Approximate values from a learned model for materials that may not exist:

NaNbO3/LaSc0.75Y0.25O3 on BiScO3(001)
functional: an ML model of a dielectric-dependent hybrid with spin–orbit coupling
remark: this method failed a lab check
conduction band offset of the second layer with respect to the first layer: 3.04 eV

Cu3Hf2LaBa2O12 in #186
functional: ML-evGW0
estimated bandgap energy: 1.91 eV

Ga5As3Se3 in #25, selenium-on-gallium antisite defect
functional: ML-DD-RSH-CAM
remark: further charges may be stable
ε(0/-) − Ev: 0.54 eV

Ra3Ge2B6O16 in P-1, B on Ra's site, in the growth that favours it most
functional: ML-r²SCAN with HSE06 band edges
remark: further charges may be stable
defect formation enthalpy with the Fermi energy at midgap: 3.16 eV

In3DySr in #119
functional: ML-DFT (r2SCAN)
bulk resistivity at room temperature: 41.0 μΩ cm

bilayer Nb2AgSe4
functional: ML-r²SCAN+rVV10
remark: this method failed a lab check
separation work: 0.413 J m-2

MoTe2 in #187, substitutional iodine on the tellurium site
functional: ML-hybrid DFT (HSE06)
remark: further charges may be stable
ε(+/0) − Ev: 1.02 eV

In0.1875Ga0.8125Sb/In0.125Ga0.875Sb on GaSb(110)
functional: ML-HSE06 with spin–orbit coupling
remark: this method failed a lab check
conduction band offset of the second layer with respect to the first layer: 0.00 eV

a-SiO2/(Hg,Mg)Ox/a-HfO2 (Hg:Mg = 50:50 in the interlayer)
functional: ML-DFT (r2SCAN)
remark: a learned potential made the glass; this method failed a lab check; the HfO2 is largely crystalline
gate threshold voltage shift: -0.650 V

CaGeO3 in #2, oxygen self-interstitial
functional: ML-r²SCAN with HSE06 band edges
remark: further charges may be stable
ε(+/0) − Ev: 1.32 eV

Zr3Mn2Pt7 in R-3m
functional: ML-DFT (r2SCAN)
plasma energy: 2.48 eV

Sr3TeS2 in #71
functional: ML-r²SCAN+rVV10
hole effective mass: 0.65 m_0